Estimated by a model fitted to DFT

crystal  method  remark  work of separation [J/m²]
Au(001)/Nb<sub>2</sub>O<sub>5</sub>(100) interface  estimated r2SCAN+rVV10  this method failed a lab check: a work of adhesion's change between two substrates  0.68
P63/mmc Os(0001) on Immm CsS(011)  estimated r2SCAN+rVV10  this method failed a lab check: work of separation  0.54
Hf<sub>3</sub>Te<sub>2</sub>(001) grown on Ni<sub>3</sub>S<sub>2</sub>(01-12)  estimated r2SCAN+rVV10  -  1.03
CdAs<sub>2</sub>O<sub>6</sub>(10-10) grown on LuN(100)  estimated r2SCAN+rVV10  -  2.1
NbIr<sub>3</sub>(110) grown on MoP(0001)  estimated r2SCAN+rVV10  -  5.52
Cu(001)/polar orthorhombic hafnia-structured ZrO<sub>2</sub>(110) interface  estimated r2SCAN+rVV10  this method failed a lab check: a work of adhesion's change between two substrates  1.45
TiSe(10-10) grown on LiGa(110)  estimated r2SCAN+rVV10  -  0.88
Ni<sub>3</sub>Sn<sub>4</sub>(20-1) grown on Mo<sub>3</sub>Si(110)  estimated r2SCAN+rVV10  -  3.88